C8F8 (100) (I41/a, no. 88)
functional: an ML model of the study of adsorption in HSE06+D4 (starting from r2SCAN's structures)
energy of adsorption of fluorine from D4-corrected HSE06: 1.68 eV

HfSc5N5 (C2/m), (010) surface
functional: an ML model of the study of adsorption in HSE06 (starting from r2SCAN's structures)
DFT-HSE06 adsorption energy of atomic hydrogen: -0.82 eV

LaCrCuGe2 (213) (I-4m2, no. 119)
functional: an ML model of the study of adsorption in HSE06 (starting from r2SCAN's structures)
HCOO adsorption energy (HSE06): -2.74 eV

Y2Fe2CoSi2Ir2 (10-14) (R-3m, no. 166)
functional: ML-RPBE
DFT (RPBE) adsorption energy for H*: -0.74 eV